Surrogate-model predictions for possibly hypothetical materials (not simulated directly)

ML-r²SCAN gives monoclinic TaTiAlN$_4$ [P2/m, #10] a density of 6.9 g/cm³.